Output of a DFT surrogate for materials that may not exist:

compound & space group & system & functional & isotopically pure lattice thermal conductivity [W/(m K)] \\
\hline
Na7O2Br3 & I4/mmm & at 300 K & ML-r2SCAN+U & 1.37 \\